Rough figures, taken from calculations and perturbed at random

approximate HSE06 run on o-HfO2 in Pca21, extra H atom between lattice sites in the first coordination shell of N on the O sublattice (remark: the host may rearrange around N_O–H_i(+6); N_O–H_i(+6) may not be converged; the host may rearrange around N_O(+5); N_O(+5) may not be converged) finished: charge-conserving binding energy for N_O(+5) + H_i(+1) → N_O–H_i(+6) = -0.17 eV